A fitted model's guesses for materials that may not exist.

BaGe2Te4 in I4/m
functional: ML-r2SCAN+rVV10
imaginary part of the dielectric function at 633 nm: 6.4

Sc2ZnSi3 in I4/m
functional: ML-r2SCAN meta-GGA
imaginary part of the dielectric function at 633 nm: 22.4

In2GaBi2 in Ibam
functional: ML-r2SCAN+rVV10
imaginary part of the dielectric function at 633 nm: 28.2

CoCuSi in P4/nmm
functional: ML-r2SCAN meta-GGA
imaginary part of the dielectric function at 633 nm: 20.0

Sr3La2YPt2 in R-3
functional: ML-r2SCAN meta-GGA
imaginary part of the dielectric function at 633 nm: 11.1

Ba3Pd2As4 in C2/m
functional: ML-r2SCAN+rVV10
imaginary part of the dielectric function at 633 nm: 11.8

Sc4Ru5Zn in P4/mmm
functional: ML-r2SCAN meta-GGA
imaginary part of the dielectric function at 633 nm: 7.4

BaCa2Al6Si8 in C2
functional: ML-r2SCAN meta-GGA
imaginary part of the dielectric function at 633 nm: 18.2

LuSnIn in P-62m
functional: ML-r2SCAN meta-GGA
imaginary part of the dielectric function at 633 nm: 27.3

TaNi2Cu in I4/mmm
functional: ML-r2SCAN meta-GGA
imaginary part of the dielectric function at 633 nm: 26.7

In6IrAg in Pm-3
functional: ML-r2SCAN meta-GGA
imaginary part of the dielectric function at 633 nm: 28.2

Ca3Sn2 in Fdd2
functional: ML-r2SCAN meta-GGA
imaginary part of the dielectric function at 633 nm: 21.3